Rough figures, taken from calculations and perturbed at random

monoclinic HfO2 (space group P21/c), F on O's site next to N on O's site by approximate HSE06 (remark: at or just beyond a band edge in HSE06) → charge-state transition level (-/2-) referenced to the VBM 5.7 eV
θ-alumina, N_O-F_O by approximate HSE06 → charge-state transition level (0/2-) referenced to the VBM 6.36 eV
4H-silicon carbide, C_i-P_C by approximate HSE06 (remark: P_C–C_i(0) is lower with its parts further apart) → charge-state transition level (0/-) referenced to the VBM 2.37 eV